Values estimated by a neural network for real and hypothetical materials (not simulated directly):

Compound & Space group & Case & Theory & Remark & Result \\
\hline
(010)-oriented orthorhombic SeS surface & Fddd & from the bulk band edges & ML-hybrid DFT (HSE06) & - & ionization potential 5.69 eV \\
Ga2AsP (110) covered by Yb3Ge5 & - & - & ML-DFT (r2SCAN) & - & interfacial energy γ 0.08 J/m^2 \\
In0.3125Ga0.6875As/In0.4375Al0.5625As0.875Sb0.125 on In0.25Ga0.75As(001) & - & - & ML-HSE06 with spin–orbit coupling & this method failed a lab check & valence band offset ΔEv (positive if lower in the second layer) 0.02 eV \\
P63/mmc Zr2InN(0001) on P63/mmc BN(0001) & - & - & ML-r2SCAN+rVV10 with HSE06 band edges & this method failed a lab check & n-type barrier height 2.00 eV \\